Machine-learning estimates, not calculations

Calculations on the Cr2AlC(10-10) [P63/mmc]/ZnSb(010) [Pbca] interface with ML-r2SCAN+rVV10 (remark: this method failed a lab check: work of separation) yield a work of separation of 1.15 J/m².